ML-r²SCAN+rVV10 gives the (110) surface plane of Sr₃P₂ (I4̄2d) an ionisation energy of 3.20 eV. ML-r²SCAN+rVV10 predicts that the (102) surface plane of C₁₈H₁₃F₃INO₂ (P1̄) has an ionisation energy of 5.69 eV. ML-r²SCAN predicts that the (001) surface plane of Zn₆Si₂AsP₃S₄ (P4̄m2) has an ionisation energy of 5.02 eV. ML-r²SCAN gives the (010) surface of Ta8NbN15 (C2/m) an ionisation energy of 5.34 eV. ML-r²SCAN predicts that the (011) surface plane of K₂O₂ (Immm) has an ionisation energy of 1.86 eV. ML-r²SCAN+rVV10 predicts that the (001) surface plane of FeRbTe₂ (I4̄m2) has an ionisation energy of 2.17 eV. ML-r²SCAN gives the (001) surface plane of ZnCaH₄ (I4₁/a) an ionisation energy of 6.02 eV. ML-r²SCAN+rVV10 predicts that the (102) surface plane of TaGdNaKO₅ (P4/nmm) has an ionisation energy of 4.67 eV. ML-r²SCAN gives the (112̄) surface plane of NbSr₂Sc₃N₆ (C2/m) an ionisation energy of 3.09 eV. ML-r²SCAN+rVV10 predicts that the (103) surface plane of In₂Pb₃Te₆ (Fddd) has an ionisation energy of 5.11 eV. ML-r²SCAN gives the (43̄1̄1) surface plane of Be₁₂BN₇ (R3̄) an ionisation energy of 3.06 eV. ML-r²SCAN predicts that the (131) surface plane of BaSr₂B₂O₆ (C2/m) has an ionisation energy of 4.38 eV.